Estimates, from a fitted model

# ML-estimated band gap [eV]; ML-estimated highest zone-centre phonon frequency [cm⁻¹]
PtSe₁.₇S₀.₃: 0.86, 290
CsNi₂O₇Sc₃: 2.87, 742
Ga₅H₆C₆N₇: 4.14, 3481
Ba₁.₂Sr₀.₈CeTaO₆: 2.39, 753
Fe₂KSe₄: 0.66, 302
Be₂CuRb₄Se₁₇Si₆: 2.24, 634
Cu₂ZnSn₀.₁₅Ge₀.₈₅S₄: 2.01, 386
KLaO₁₂P₄: 7.82, 1217